Task: estimate the ML-HSE06 hybrid DFT result for tetragonal Cs2NpBr2Cl4 in I4/mmm.
Answer: estimated band gap 3.44 eV

Task: estimate the ML-HSE06+D3 result for monoclinic ZnP2Cl in P21/c.
Answer: heat of formation -0.55 eV/atom